Surrogate-model predictions

1. Fd-3m LaMg2(111) on Fm-3m NdSb(100): ML-predicted r2SCAN+rVV10 interface separation energy 1.28 J m-2
2. Cd(0001) [P63/mmc]/Ba2In2O5(100) [Ima2] stack: ML-predicted r2SCAN+rVV10 (remark: this method failed a lab check: work of separation) interface separation energy 1.78 J m-2
3. Pnnm NiSb2(010) on F-43m ZnSe(100): ML-predicted r2SCAN+rVV10 (remark: this method failed a lab check: work of separation) interface separation energy 0.5 J m-2
4. W2C(010) [Pbcn]/SiO2(10-10) [P3221] stack: ML-predicted r2SCAN+rVV10 (remark: this method failed a lab check: work of separation) interface separation energy 3.74 J m-2
5. Na(110) [Im-3m]/LiGa(111) [Fd-3m] stack: ML-predicted r2SCAN+rVV10 interface separation energy 0.59 J m-2
6. NdZn(100) [Pm-3m]/Nb4N5(100) [I4/m] stack: ML-predicted r2SCAN+rVV10 interface separation energy 2.88 J m-2
7. Fm-3m Au(111) on P4/mbm KAlF4(102): ML-predicted r2SCAN+rVV10 (remark: this method failed a lab check: work of separation) interface separation energy 0.27 J m-2
8. Mo(100) [Im-3m]/Sb2Te(0001) [P-3m1] stack: ML-predicted r2SCAN+rVV10 interface separation energy 2.74 J m-2
9. La(001)/TiAl-terminated Ti3AlC(111) (antiperovskite type) stack: ML-predicted r2SCAN+rVV10 (remark: this method has passed no lab check, and failed one on pairs that react) work of interfacial separation per unit area 2.53 J m-2
10. NbIr3(100) [Pm-3m]/ScRh3(111) [Pm-3m] stack: ML-predicted r2SCAN+rVV10 interface separation energy 5.19 J m-2
11. Rb2P3(111) [Fmmm]/Cs2S3(110) [Cmc21] stack: ML-predicted r2SCAN+rVV10 interface separation energy 0.31 J m-2
12. Cu3Sn(100) [Pmmn]/Cu(100) [Fm-3m] stack: ML-predicted r2SCAN+rVV10 interface separation energy 2.72 J m-2